Machine-learning estimates, not calculations

formula; theory; remark; interfacial work of separation [J/m2]
hexagonal ZnS (10-10)/hexagonal Li3P (0001); ML-r2SCAN+rVV10; -; 0.8
hexagonal Cr2AlC (10-10)/hexagonal WSe2 (0001); ML-r2SCAN+rVV10; this method failed a lab check: work of separation; 0.5
monoclinic LaTaO4 (100)/orthorhombic Sb2S3 (100); ML-r2SCAN+rVV10; -; 0.4
cubic LaS (100)/cubic VTc (110); ML-r2SCAN+rVV10; -; 2.1
cubic ScAl3 (100)/hexagonal CuScO2 (11-20); ML-r2SCAN+rVV10; this method failed a lab check: work of separation; 1.6
orthorhombic FeAs2 (010)/trigonal La2O3 (0001); ML-r2SCAN+rVV10; -; 0.6
hexagonal Hf5Al3N (0001)/tetragonal MnIr (110); ML-r2SCAN+rVV10; -; 4.5
hexagonal ThNi2 (10-10)/cubic Rh2P (111); ML-r2SCAN+rVV10; -; 3.4
I41/amd Zr9S2(101) on I4/mmm NbGa3(112); ML-r2SCAN+rVV10; -; 3.1
cubic Na2S (110)/tetragonal HfSiO4 (101); ML-r2SCAN+rVV10; -; 1.3
cubic YPo (100)/tetragonal Fe2B (001); ML-r2SCAN+rVV10; -; 2.2
tetragonal WB (001)/hexagonal Os (0001); ML-r2SCAN+rVV10; -; 5.3
Rh(001) on MoO2(−101) (tugarinovite structure); ML-r2SCAN+rVV10; this method has passed no lab check, and failed one on pairs that react; 2.2
hexagonal LaCu2 (10-10)/orthorhombic HfGe2 (021); ML-r2SCAN+rVV10; -; 2.6
Pnnm CrB4(101) on R-3c LaCuO3(01-12); ML-r2SCAN+rVV10; -; 4.8
W (110) on a Ti-terminated Mn5Si3-structured Ti5Si3 (10−11) substrate; ML-r2SCAN+rVV10; this method has passed no lab check, and failed one on pairs that react; 4.2
trigonal TiTe2 (0001)/trigonal Ba5Nb4O15 (0001); ML-r2SCAN+rVV10; this method failed a lab check: work of separation; 0.3
orthorhombic PdGe (011)/cubic UO3 (110); ML-r2SCAN+rVV10; this method failed a lab check: work of separation; 0.9
cubic Co2MnGa (100)/cubic Fe (111); ML-r2SCAN+rVV10; -; 5
Cr (110) on an anti-anatase-structured Mo2N (101) substrate; ML-r2SCAN+rVV10; this method has passed no lab check, and failed one on pairs that react; 4.6
cubic KTaO3 (110)/hexagonal CuScO2 (11-22); ML-r2SCAN+rVV10; -; 1.7
tetragonal Hf3Si2 (100)/tetragonal Co2B (211); ML-r2SCAN+rVV10; -; 4.7
cubic Ti3InN (100)/SiC (100) [F-43m]; ML-r2SCAN+rVV10; this method failed a lab check: work of separation; 5.2
rhombohedral Ni3Se2 (01-12)/orthorhombic K2S3 (100); ML-r2SCAN+rVV10; this method failed a lab check: work of separation; 1